Estimates, from a fitted model

compound | ML-estimated bandgap [electron-volts]
CsP2S8V 1.6
Cs3Sb0.6Bi1.4Cl9 2.9
Ba3Cs2Te4 3.1
Cd0.28In0.72Te0.07As0.93 0.47
Ta2CeIO9 3.3
VPd3O5F 1.5
Ge2H6S 5.1
TlBi0.5Sb0.5Te2 0.12
CdHg4Te4Se 0.21
Cs1.84K0.16Hg3S4 2.7
Zr2PdS6 1.2
Ag15As4S16Cl3 2.0
Rb2VNaS4 2.2
Hg3Sn2Na2Te8 0.9
Tl2SiF5.9Cl0.1 5.8
NaSnIn0.1Ga0.9S4 2.8